{"formula": "KNd2AgS4", "sg": "Cmcm, no. 63", "xc": "ML-r2SCAN", "electron mass (along c) [m_e]": 3.3}
{"formula": "InAg10BiSb2Se11", "sg": "P-1, no. 2", "xc": "ML-r2SCAN+rVV10", "electron mass (along c) [m_e]": 0.46}